Surrogate-model predictions

Q: What does estimated HSE06 give for manganese on the hafnium site next to a H_i interstitial in monoclinic HfO2 (remark: shallow levels aren't counted)?
A: The location of ε(-3/-4) above the valence band edge is 5.33 eV.